Estimates, from a fitted model

For each compound: ML-estimated band-gap energy [electron volts]; ML-estimated polycrystalline bulk modulus [GPa]; ML-estimated enthalpy of formation from the elements [eV/atom]; ML-estimated Debye temperature [kelvin]; ML-estimated average atomic volume [Å³]
BeCu2SnSe4 = 1.24, 66, -0.49, 272, 21
GdFe2GaO6 = 2.07, 179, -2.39, 504, 11.1
Ba1.724F0.0245H2.4225Br = 3.17, 29.0, -1.26, 226, 22
Zn1.002Te0.9118S0.0582Sb0.028 = 2.09, 52, -0.61, 228, 28
FeCoRu3O8 = 0.65, 218, -1.28, 461, 10.4
KAlS2 = 4.48, 26.9, -1.56, 262, 25
NaGa2AgSe4 [I-42d] = 2.05, 41.8, -0.75, 189, 25
Yb2ZnS4 = 2.57, 73, -1.81, 265, 23
Zn0.29Mn0.71Ga2Se4 = 2.47, 44.9, -0.79, 236, 25
hexagonal AgGeLa3S7 [P6_3, #173] = 2.62, 64, -1.75, 281, 23
Eu2VSe0.4O3.6 [I4/mmm] = 1.06, 134, -3.04, 375, 14.1
Si0.7Sn0.3Sb = 0.46, 43.9, 0.00, 222, 27
Ga1.95Cu0.06Se2.94 = 2.02, 45.2, -0.80, 243, 24
MgMo0.98Nb0.02O4 = 4.89, 83, -2.42, 417, 13.6
EuSn2O2N2 = 1.46, 125, -1.35, 359, 14.3
Pr(AgS2)3 = 1.50, 51, -0.72, 223, 21